Estimates, from a fitted model

For each compound: ML-estimated direct gap [eV]; ML-estimated Debye temperature [K]; ML-estimated hardness [GPa]; ML-estimated static dielectric constant; ML-estimated modulus of compression [GPa]
SrRbAsO4 = 6.19, 330, 2.61, 10, 54
Pd3Ag2Sn2S8 = 1.30, 213, 2.13, 15, 65
AgIn0.96Sn0.04O2 = 2.94, 293, 4.43, 10, 130
Rb2AgBiBr5.4I0.6 = 2.59, 136, 0.66, 13, 21.9
KGeClO6 = 6.94, 346, 1.94, 6.1, 35.8
SrSbO3 = 3.06, 412, 8.6, 20, 133
BaTmCuSe3 (Cmcm) = 2.21, 222, 2.30, 13, 51
SnS0.83Se0.17 = 1.15, 217, 0.72, 34, 36.2
IrTiAs = 2.07, 320, 7.3, 23, 179
Au2TeP2 = 0.76, 183, 2.84, 18, 71
Cu2ZnSiO4 = 2.34, 370, 5.5, 8, 112
MgTbO3 = 5.27, 496, 9.9, 17, 158
La2NiS4 = 1.41, 293, 3.28, 23, 71
InCr2RbH4O10 = 3.69, 297, 2.76, 7.1, 29.2
AuBr2 = 1.47, 108, 0.55, 7.8, 14.9
MoMn0.001Se1.999 = 1.48, 251, 3.61, 14, 45.5